{"formula": "orthorhombic SrSnO3(001) on cubic Sc2O3(110)", "xc": "ML-r2SCAN+rVV10", "remark": "this method failed a lab check", "work of separation [J m⁻²]": 1.8}
{"formula": "rhombohedral Ba3Nb2O8(01-12) on zinc-blende AlSb(110)", "xc": "ML-r2SCAN+rVV10", "remark": "this method failed a lab check", "work of separation [J m⁻²]": 0.9}